Nb6GaSbPN (No. 47) | ML-r²SCAN | enthalpy of formation -0.7 eV per atom
Rh15ZnSn4 (P4/mmm) | ML-r²SCAN | enthalpy of formation -0.3 eV per atom